Estimates, from a fitted model

For each compound: ML-estimated band gap [eV]; ML-estimated heat of formation [eV per atom]
Pr₀.₉₈Sb₀.₇₂₉Ga₀.₀₈₁Te₁.₂₁, 0.50, -1.35
CrIr₂I₂O₁₁, 1.44, -0.82
Cd₀.₈₁Pb₀.₁₉S, 2.08, -0.66
Bi2Te0.23S2.77, 0.89, -0.30
Ga₀.₉Hg₀.₂₁Sb₀.₇₉Te₀.₁, 0.53, -0.20
V0.95P0.05O, 0.16, -2.29
Ir₀.₆₇Te₀.₁S₁.₉, 1.38, -0.45
VSb(SO₄)₂, 2.54, -1.63
As₀.₉₇Ge₀.₀₃, 0.87, 0.00
Zn₀.₇₅Ni₀.₂₅F₂, 6.45, -2.54
CaMn6P4O20, 2.20, -2.43
KCSeO (space group Pnma), 3.15, -1.04
RbNb₀.₀₁Ta₀.₉₉Ge₃O₉, 4.54, -2.26
Rb₂Pb₂IBr₅, 2.44, -1.33
V₃NiSe₆, 0.28, -0.77
Zn0.97Be0.03O, 3.34, -1.84
NaFe₂O₂, 1.47, -1.43
K₄Si₃Se₁₄, 2.22, -0.75
Y₁.₈₄Al₀.₁₆O₃, 6.00, -3.89
GeS1.42Se0.58, 2.71, -0.43
K₂SiAs₂Se₆, 1.82, -0.65
Na₁₆Ta₂N₈O (space group R3̄), 1.97, -0.60
AuClF₆, 3.06, -0.88
Ca₃Al₃N₅, 3.77, -1.39
NaGd₂Tl₂BiTe₆, 0.71, -0.94
Sn0.59Ti0.41Se2 (space group P-3m1), 0.48, -0.74
Cr0.92Ag0.08PO3, 2.75, -2.31
O₂S₃, 3.04, -0.65
F₀.₈H₁.₂, 11.82, -1.33
Er2MgO6, 5.14, -2.95
Cs₃TaSe₄, 2.82, -1.34
Na₆CdSe₄, 2.52, -1.14